Machine-learning estimates, not calculations

Within estimated r²SCAN+rVV10, P2/c Lu2WO6(101) on R-3c AlF3(01-12) is found to have an interfacial work of separation of 1.39 J/m^2.